Approximate values: calculated results with some random noise added.

Here the valence-band edge of GaTe above that of SnS for the 2D heterostructure SnS/GaTe (remark: this method failed a lab check: barrier for holes) is given by approximate r2SCAN+rVV10 with HSE06 band edges as about -0.58 eV.
The approximate r2SCAN+rVV10 with HSE06 band edges prediction for the valence-band edge of PtSeS above that of MoTe2 of the 2D heterostructure MoTe2/PtSeS (remark: this method failed a lab check: barrier for holes) is -1.40 eV.
Evaluating the valence-band edge of HfSSe above that of Mo0.5W0.5S2 for the 2D heterostructure Mo0.5W0.5S2/HfSSe (remark: this method failed a lab check: barrier for holes) with approximate r2SCAN+rVV10 with HSE06 band edges gives about -0.2 eV.
Estimated valence-band edge of WSe2 above that of InOBr for InOBr on WSe2 (remark: this method failed a lab check: barrier for holes) (approximate r2SCAN+rVV10 with HSE06 band edges): about 2.19 eV.
For the valence-band edge of Cu2WS4 above that of GeBi2Te4 of GeBi2Te4 on Cu2WS4 (remark: this method failed a lab check: barrier for holes), approximate r2SCAN+rVV10 with HSE06 band edges yields about -1.33 eV.
Within the approximate r2SCAN+rVV10 with HSE06 band edges approximation, the valence-band edge of MoSTe above that of PtTeS for the 2D heterostructure PtTeS/MoSTe (remark: unreliable, as it has next to no gap; this method failed a lab check: barrier for holes) takes the value 1.17 eV.
For the 2D heterostructure GaSe/Sb2Te2Se (remark: this method failed a lab check: barrier for holes), the valence-band edge of Sb2Te2Se above that of GaSe expected from approximate r2SCAN+rVV10 with HSE06 band edges is 1.10 eV.
If approximate r2SCAN+rVV10 with HSE06 band edges is used for the 2D heterostructure phosphorene/CdPSe3 (remark: this method failed a lab check: barrier for holes), the resulting valence-band edge of CdPSe3 above that of phosphorene is about -0.70 eV.
For reference, the approximate r2SCAN+rVV10 with HSE06 band edges valence-band edge of HfNI above that of BiOI for the 2D heterostructure BiOI/HfNI (remark: unreliable, as it has next to no gap; this method failed a lab check: barrier for holes) is 1.96 eV.
The approximate r2SCAN+rVV10 with HSE06 band edges number for the valence-band edge of Mo0.25W0.75Te2 above that of In2Se3-tet of the 2D heterostructure In2Se3-tet/Mo0.25W0.75Te2 (remark: this method failed a lab check: barrier for holes) is about 0.73 eV.
If you need the valence-band edge of BiTeI above that of In2Se3-up for In2Se3-up on BiTeI (remark: this method failed a lab check: barrier for holes), approximate r2SCAN+rVV10 with HSE06 band edges gives 1.5 eV.
Approximate r2SCAN+rVV10 with HSE06 band edges predicts the valence-band edge of In2Se3-tet above that of YOI for the 2D heterostructure YOI/In2Se3-tet (remark: this method failed a lab check: barrier for holes) to be 1.64 eV.
[approximate r2SCAN+rVV10 with HSE06 band edges] The valence-band edge of GeSe above that of Ca(OH)2 for Ca(OH)2 on GeSe (remark: this method failed a lab check: barrier for holes) is 1.30 eV.
